Predictions of a model fitted to DFT for real and hypothetical materials (not first-principles results):

When an AgRu/amorphous SiO2 gate stack is calculated with ML-r2SCAN meta-GGA (remark: a learned potential made the glass; this method failed a lab check), the effective gate work function φm,eff is 3.94 eV.
When a crystalline W/amorphous ZrO2 gate stack is calculated with ML-r2SCAN meta-GGA (remark: a learned potential made the glass; this method failed a lab check), the effective gate work function φm,eff is 3.97 eV.
We ran ML-r2SCAN meta-GGA on Au3Pd on amorphous Al2O3 (remark: a learned potential made the glass; this method failed a lab check) and found that its effective gate work function φm,eff is 5.13 eV.
When a HfRh/amorphous HfSiO4 gate stack is calculated with ML-r2SCAN meta-GGA (remark: a learned potential made the glass; this method failed a lab check), the effective gate work function φm,eff is 4.13 eV.
When a crystalline TaVC2/amorphous HfO2 gate stack, with 4.5 O/nm² at the interface is calculated with ML-r2SCAN meta-GGA (remark: a learned potential made the glass; this method failed a lab check), the effective gate work function φm,eff is 3.94 eV.
We ran ML-r2SCAN meta-GGA on a crystalline Sc3OsN4/amorphous ZrO2 gate stack (remark: a learned potential made the glass; this method failed a lab check) and found that its effective gate work function φm,eff is 3.73 eV.
We ran ML-r2SCAN meta-GGA on a BeTi/amorphous HfO2 gate stack (remark: a learned potential made the glass; this method failed a lab check) and found that its effective gate work function φm,eff is 3.58 eV.
When a CoPb/amorphous HfO2 gate stack is calculated with ML-r2SCAN meta-GGA (remark: a learned potential made the glass; this method failed a lab check), the effective gate work function φm,eff is 4.21 eV.